# Neural-network predictions for known or invented materials

| compound | symmetry | case | theory | remark | result |
|---|---|---|---|---|---|
| Na₂Ni₃O₇ | P1̄ | - | ML-r²SCAN+U | - | estimated band gap 1.2 eV |
| amorphous TeO₂–Nb₂O₅ (87.6 mol% TeO₂, 12.4 mol% Nb₂O₅) | - | - | ML-r²SCAN | a learned potential made the glass | static dielectric constant 26 |
| Ga3Mo2S7 | P-6 | S on Mo's site, in the growth that favours it most | ML-r²SCAN with HSE06 band edges | further charges may be stable | formation energy with Fermi level in mid gap 3.3 eV |
| amorphous La56Al39Y5 oxynitride with 9% N | - | - | an ML model of a learned potential | - | density 5.1 g/cm³ |
| Sc₂MgCo(100) surface | P4/mmm | - | ML-RPBE | - | adsorption energy of CH3 by RPBE 0.1 eV |
| Au₅PdRh₄(401̄) surface | C2/m | - | ML-r²SCAN | - | work function 5.2 eV |
| Co | P6₃/mmc | dilute La impurity | ML-r²SCAN | - | heat of solution from its element 3.5 eV |
| TeSe₂ | R3̄m | F replacing Te (FTe) | ML-r²SCAN+rVV10 with HSE06 band edges | further charges may be stable | transition level above valence band (0/-1) 0.2 eV |
| NiRh₂Te₆ | C2/m | - | ML-r²SCAN+rVV10 | - | plasma frequency 3.0 eV |
| amorphous In₂O₃–SnO₂–SiO₂ (42.9 mol% In₂O₃, 51.4 mol% SnO₂, 5.7 mol% SiO₂) | - | - | ML-r²SCAN+rVV10 | a learned potential made the glass | density 6.6 g/cm³ |
| V2Nb2Zr3 | C2/m | (001) surface | ML-r²SCAN | - | surface energy 1.9 J/m2 |
| La₃₃H₆Pd₄Se₃ | Pnma | - | ML-r²SCAN | - | shear modulus 17 GPa |
| amorphous Ni51Au34Zr15 | - | - | ML-r²SCAN | a learned potential made the glass | formation energy -0.2 eV/atom |
| KLa₂Au₅Se₂S₄ | P1̄ | - | ML-HSE06 | - | electronic permittivity 6.4 |
| Li₂NdCuOTeS | Pmmn | - | ML-r²SCAN and HSE06 | - | static permittivity 16 |
| Pt₃Si on top of α-Ga₂O₃(0001) | - | - | ML-r²SCAN | - | interface energy 0.9 J/m² |
| TiPtGe | Pnma | - | ML-r²SCAN | - | bulk modulus 185 GPa |
| zircon-type LuAsO₄(100) surface | - | - | ML-RPBE | - | adsorption energy of H by RPBE 0.8 eV |
| film of Bi(0001) on andalusite-structured Al₂SiO₅(101) | - | - | ML-r²SCAN+rVV10 with HSE06 band edges | - | electron barrier 2.7 eV |
| Lu4CoB13 | Fmmm | - | ML-r²SCAN | - | phonon-limited resistivity at 300 K 26 μΩ cm |
| amorphous As13Sb8S73Se6 | - | - | ML-HSE06 | a learned potential made the glass | estimated gap without tail states 2.4 eV |
| RbCaF₃(100)/cubic ZrO₂(111) | - | - | ML-r²SCAN+rVV10 with HSE06 band edges | - | valence offset (film less substrate) -2.2 eV |
| amorphous Ge₂₆Te₆₃S₁₁ (at.%) | - | - | ML-r²SCAN+rVV10 | a learned potential made the glass | formation energy 0.0 eV/atom |
| amorphous HfO₂ with a Pb₃W metal gate | - | - | ML-r²SCAN | a learned potential made the glass; this method failed a lab check | effective work function 4.1 eV |
| W₂OsN | P6₃/mmc | - | ML-r²SCAN | - | phonon-limited resistivity at 300 K 19 μΩ cm |
| Ba2Pb2Zn2TaO8Br | P4/mmm | - | ML-r²SCAN | - | energy of formation -2.3 eV/atom |
| Ni2PdBi6 | P-31m | - | ML-r²SCAN+rVV10 | - | energy of formation 0.0 eV/atom |
| La₅Co₃Ge₆(101̄7) surface | R3 | - | ML-r²SCAN | - | surface energy 1.0 J/m2 |
| SrCl₂(110)/ZnTiO₃(0001) interface | - | - | ML-r²SCAN+rVV10 | this method failed a lab check | work of separation 0.8 J/m² |
| La5BiB2S3O6 | Pmm2 | (100) surface, from the bulk band edges | ML-r²SCAN | - | ionization energy 3.6 eV |
| amorphous SiO₂ with a Pt₃Ni metal gate | - | - | ML-r²SCAN | a learned potential made the glass; this method failed a lab check | effective work function 5.0 eV |
| AlSb(110)/ilmenite-type CaSnO₃(011̄2) interface | - | - | ML-r²SCAN+rVV10 | this method failed a lab check | work of separation 1.1 J/m² |